Neural-network predictions for possibly hypothetical materials (not calculations):

KCuAlF6 (Pnma) was studied in ML-r2SCAN, where its clamped-ion permittivity ε$_∞$ computed with the r2SCAN functional equals 2.2.
ordered Cs$_{0.5}$Li$_{0.5}$AsO$_3$ (P$\bar{1}$) was studied in ML-HSE06, where its optical dielectric constant equals 2.5.
Within ML-r2SCAN, Mg$_8$Cd$_8$OSe$_8$Te$_7$ (Cm) is found to have a clamped-ion permittivity ε$_∞$ computed with the r2SCAN functional of 5.8.
Within ML-HSE06+D3, HfGe (F$\bar{4}$3m) is found to have an optical dielectric constant of 15.
Within ML-r²SCAN and r²SCAN+rVV10, Ba$_2$Sc$_2$Ge$_2$Sb$_4$O$_{15}$ (C2) is found to have an optical dielectric constant of 4.0.
K$_3$Sr$_2$YSc$_2$S$_8$ (P$\bar{1}$) was studied in ML-r²SCAN and r²SCAN+rVV10, where its optical dielectric constant equals 4.7.
gallium metaphosphate (C2/c) was studied in ML-HSE06, where its optical dielectric constant equals 2.5.
Within ML-HSE06, B$_2$TmSbO$_6$ (R$\bar{3}$) is found to have an optical dielectric constant of 3.8.
Within ML-HSE06, Cr$_2$Nb$_2$O$_{11}$ (R$\bar{3}$m) is found to have an optical dielectric constant of 4.7.
Within ML-r²SCAN and HSE06, ZnAlCrS4 (P3m1) is found to have an optical dielectric constant of 6.4.
YLu$_2$Se$_3$O$_9$F$_3$ (P2$_1$/c) was studied in ML-r2SCAN, where its optical dielectric constant equals 3.2.
Within ML-r2SCAN, Pb$_2$CdUO$_8$ (Cmmm) is found to have a clamped-ion permittivity ε$_∞$ computed with the r2SCAN functional of 5.5.